# Machine-learning estimates for materials that may not exist

Au(001) on wurtzite-structured AlN(11−20) / ML-r2SCAN+rVV10 with HSE06 band edges / electron barrier height 3.3 eV
PbTiO<sub>3</sub>/BaTiO<sub>3</sub>, pseudomorphic on LSAT(001) / an ML model of a dielectric-dependent hybrid + spin-orbit coupling (remark: this method failed a lab check) / conduction-band edge of BaTiO<sub>3</sub> above that of PbTiO<sub>3</sub> -0.1 eV
HoBiS<sub>2</sub>F<sub>2</sub> [No. 62] / ML-r2SCAN / hole effective mass m<sub>h</sub>* 1.0 m₀
Cu3HgMnBiO6 [P1] / ML-r2SCAN+U / K<sub>0</sub> 75 GPa
BaSrYC3O9F [P21/m] / ML-DD-r2SCANH with spin-orbit coupling / estimated E<sub>g</sub> 9.1 eV
AgMn on amorphous SiO2 / ML-r2SCAN (remark: a learned potential made the glass) / unrelaxed work of adhesion 0.1 J/m2
monoclinic double perovskite Sr<sub>2</sub>CaMoO<sub>6</sub> / ML-HSE06 / estimated E<sub>g</sub> 3.7 eV
Y<sub>3</sub>Ni<sub>2</sub>Ga<sub>4</sub> [No. 12] / ML-r2SCAN / estimated E<sub>g</sub> 0.0 eV